Machine-learning estimates, not calculations

Compound, Method, Remark, Result
I4/mmm Mn2Au(001) on Im-3m Na(110), estimated r2SCAN+rVV10, -, work of separation (WoS) 1.36 J/m^2
TiO2-ended cubic perovskite-type SrTiO3(001) covered by Ag(111), estimated r2SCAN+rVV10, this method failed a lab check: a work of adhesion's change between two substrates, interfacial cleavage energy 0.86 J/m^2
I4/mmm MoSi2(101) on Fm-3m Rb2O(111), estimated r2SCAN+rVV10, this method failed a lab check: work of separation, work of separation (WoS) 0.81 J/m^2
cubic SrPd2(100)/orthorhombic BaZnOS(010), estimated r2SCAN+rVV10, this method failed a lab check: work of separation, work of separation (WoS) 1.1 J/m^2
cubic CoSi(111)/chalcopyrite MgGeAs2(100), estimated r2SCAN+rVV10, this method failed a lab check: work of separation, work of separation (WoS) 2.52 J/m^2
thortveitite-type Sc2Si2O7(110) covered by Pb(111), estimated r2SCAN+rVV10, this method failed a lab check: a work of adhesion's change between two substrates, interfacial cleavage energy 0.36 J/m^2
orthorhombic PdSi(101)/orthorhombic Ti6Ge5(010), estimated r2SCAN+rVV10, -, work of separation (WoS) 2.8 J/m^2
cubic LiZn(110)/hexagonal Co(0001), estimated r2SCAN+rVV10, -, work of separation (WoS) 3.09 J/m^2
monoclinic HfTe3(001)/orthorhombic ScAlO3(100), estimated r2SCAN+rVV10, this method failed a lab check: work of separation, work of separation (WoS) 0.41 J/m^2
hexagonal MoP(0001)/hexagonal Ti2InN(0001), estimated r2SCAN+rVV10, -, work of separation (WoS) 5.18 J/m^2
tetragonal AgLaOS(102)/monoclinic Gd3BiO3(100), estimated r2SCAN+rVV10, -, work of separation (WoS) 1.4 J/m^2
hexagonal AlN(10-10)/rhombohedral Ga3PO7(11-20), estimated r2SCAN+rVV10, -, work of separation (WoS) 2.87 J/m^2
cubic Laves phase MgCu2(111)/ReO3-type UO3(100), estimated r2SCAN+rVV10, this method failed a lab check: work of separation, work of separation (WoS) 2.45 J/m^2
rhombohedral Sb(0001)/post-perovskite CaPtO3(010), estimated r2SCAN+rVV10, this method failed a lab check: work of separation, work of separation (WoS) 0.78 J/m^2
Pmmn RuB2(110) on P63/mmc K3Bi(10-10), estimated r2SCAN+rVV10, this method failed a lab check: work of separation, work of separation (WoS) 0.85 J/m^2
R32 Ni3Se2(10-11) on P63/mmc InSe(0001), estimated r2SCAN+rVV10, this method failed a lab check: work of separation, work of separation (WoS) 0.33 J/m^2